ML estimates for real and hypothetical materials (not first-principles results)

Formula; Symmetry; System; Theory; Remark; Result
InSiO3I; C2/m; -; ML-hybrid DFT (HSE06); without LO-TO splitting; highest zone-center phonon frequency 1071 cm⁻¹
interface of KTaO3 with LaGa0.25Sc0.75O3, (001) orientation, at the in-plane lattice constant of Sr0.5Pb0.5Zr0.5Hf0.5O3; -; -; an ML model of a dielectric-dependent hybrid + spin-orbit coupling; this method failed a lab check; hole barrier from the first layer into the second 0.13 eV
rhombohedral GaCr2VO6; R3, no. 146; -; ML-r2SCAN+U; without LO-TO splitting; highest zone-center phonon frequency 676 cm⁻¹
amorphous Ge5Sb40Te45S10 (at.%); -; -; ML-r2SCAN+rVV10; a learned potential made the glass; Young's modulus 21.1 GPa
triclinic Cd2TlCuF8; P-1, no. 2; -; ML-hybrid DFT (HSE06); -; estimated band gap 1.96 eV
amorphous Ag12As35Se53 (at.%); -; -; ML-r2SCAN+rVV10; a learned potential made the glass; Young's modulus 22.2 GPa
interface between a-PYO3 and GaN; -; -; ML-r2SCAN with hybrid band edges; "a learned potential made the glass; this method failed a lab check"; electron barrier 3.17 eV
tetragonal ordered Ga0.5Al0.5P; P-4m2, no. 115; point defect Si_P; ML-r2SCAN with HSE06 band edges; further charges may be stable; transition level above valence band (0/-1) 0.50 eV